Estimated by a model fitted to DFT

An In_Hf substitution beside arsenic at an oxygen site in monoclinic HfO2 [P21/c] was studied in ML-HSE06, where its complex binding energy, As_O(+2) + In_Hf(-1) → As_O–In_Hf(+1) equals 1.07 eV.
C on Ga's site next to Ca on Ga's site in wurtzite GaN was studied in ML-predicted HSE06 (remark: shallow levels aren't counted), where its transition level above valence band (+1/0) equals 0.83 eV.
Within ML-estimated HSE06, an extra, interstitial oxygen atom beside fluorine in place of one oxygen atom in α-Al2O3 (remark: shallow levels aren't counted) is found to have a transition level above valence band (-1/-3) of 8.06 eV.
The C_i defect as a nearest neighbour of a single B atom replacing Ga in zinc-blende GaAs was studied in ML-predicted HSE06, where its binding energy evaluated at mid-gap equals 0.85 eV.
Within estimated HSE06, the first-neighbour pair formed by interstitial Cr and one P atom in place of a host Si atom in diamond cubic Si is found to have a binding energy (positive if they attract) (Fermi level at the valence band's top) of -0.44 eV.
Ruthenium migration by the interstitial mechanism in SiC [F-43m] (3C, charge +3) was studied in estimated HSE06, where its migration barrier equals 3.1 eV.